These calculated values have been blurred a little, so none is exact

Task: estimate the approximate HSE06 result for La on Hf's site in HfO2 (Pca21) (remark: the host may rearrange around La_Hf(+1); the host may rearrange around La_Hf(+2)).
Answer: thermodynamic charge transition level (+2/+1) from the valence band -0.19 eV